Machine-learning estimates, not calculations

| Formula | Symmetry | Case | Theory | Remark | Transition level ε(0/3-) measured from the VBM [eV] |
|---|---|---|---|---|---|
| monoclinic hafnia | P2$_1$/c, #14 | As$_{\mathrm{Hf}}$–V$_{\mathrm{Hf}}$ center | ML-estimated HSE06 | shallow levels aren't counted | 1.8 |